Estimated by a model fitted to DFT

Crystal  Space group  Case  Functional  Result
rhombohedral AlLaO3  R-3c, rhombohedral  La–Zr complex (La_Al–Zr_Al)  surrogate HSE06  binding energy of the complex (La_Al⁰ + Zr_Al⁺ + e⁻ -> (La_Al-Zr_Al)⁰, positive = bound) 0.11 eV
anatase TiO2  I41/amd, tetragonal  Ba–F complex (Ba_Ti–F_O)  estimated HSE06  binding energy of the complex (Ba_Ti⁰ + F_O⁺ -> (Ba_Ti-F_O)⁺, positive = bound) 0.45 eV
Si  -  Ag–Te complex (Ag_Si–Te_Si)  ML-predicted HSE06  binding energy of the complex (neutral defects, positive = bound) 2.28 eV
GaAs (gallium arsenide)  -  Mg–Nb complex (Mg_Ga–Nb_Ga)  ML-predicted HSE06  binding energy of the complex (Mg_Ga⁻ + Nb_Ga²⁺ -> (Mg_Ga-Nb_Ga)⁺, positive = bound) 0.56 eV
cuprite Cu2O  -  Zr–H complex (Zr_Cu–H_i)  surrogate HSE06  binding energy of the complex (Zr_Cu⁺ + H_i⁺ -> (Zr_Cu-H_i)²⁺, positive = bound) -0.34 eV
hafnon (HfSiO4)  -  Y–vacancy complex (Y_Hf–V_O)  ML-predicted HSE06  binding energy of the complex (Y_Hf⁻ + V_O²⁺ -> (Y_Hf-V_O)⁺, positive = bound) 0.91 eV
4H-SiC  P63mc, hexagonal  La–N complex (La_Si–N_i)  surrogate HSE06  binding energy of the complex (La_Si⁻ + N_i⁻ -> (La_Si-N_i)²⁻, positive = bound) -0.04 eV
wurtzite BeO  P63mc, hexagonal  W–F complex (W_Be–F_i)  ML-predicted HSE06  binding energy of the complex (W_Be³⁺ + F_i⁰ -> (W_Be-F_i)³⁺, positive = bound) 0.37 eV
α-Al2O3  -  Cd–Zr complex (Cd_Al–Zr_Al)  ML-estimated HSE06  binding energy of the complex (Cd_Al⁻ + Zr_Al⁺ -> (Cd_Al-Zr_Al)⁰, positive = bound) 0.7 eV
beta-Ga2O3  C2/m  In on Ga's site next to K on Ga's site  surrogate HSE06  binding energy of the complex (neutral defects, positive = bound) 0.09 eV
monoclinic HfO2  P21/c, monoclinic  Ta–Cu complex (Ta_Hf–Cu_i)  ML-estimated HSE06  binding energy of the complex (Ta_Hf⁰ + Cu_i⁻ -> (Ta_Hf-Cu_i)⁻, positive = bound) 0.52 eV
cubic BAs  -  Al–As complex (Al_B–As_B)  estimated HSE06  binding energy of the complex (Al_B⁰ + As_B⁰ -> (Al_B-As_B)⁰, positive = bound) 0.09 eV
beta-Si3N4  P63/m  Ga on Si's site next to interstitial K  estimated HSE06  binding energy of the complex (Ga_Si⁻ + K_i⁺ -> (Ga_Si-K_i)⁰, positive = bound) 0.77 eV
2H-MoS2  -  Al–F complex (Al_Mo–F_i)  estimated HSE06  binding energy of the complex (n-type limit, EF = Ec, positive = bound) -0.97 eV
cubic Sc2O3  -  C–N complex (C_O–N_O)  surrogate HSE06  binding energy of the complex (C_O²⁻ + N_O⁻ -> (C_O-N_O)³⁻, positive = bound) -0.42 eV
α-quartz GeO2  -  Br–Y complex (Br_O–Y_Ge)  ML-HSE06  binding energy of the complex (neutral defects, positive = bound) 4.58 eV